Values estimated by a neural network for known or invented materials (not simulated directly)

crystal & space group & case & theory & solution energy referenced to the solute's elemental chemical potential [eV] \\
\hline
Tc & Pm-3n & dilute Zr solute & ML-DFT-r2SCAN & -0.12 \\
Au & Fm-3m & dilute Pd solute & ML-DFT-r2SCAN & -0.25 \\